Estimated by a model fitted to DFT

Within ML-estimated r2SCAN+rVV10, fcc Rh(110) grown on cubic K₂SiF₆(110) (remark: this method failed a lab check: work of separation) is found to have a work of separation W_sep of 0.45 J m-2.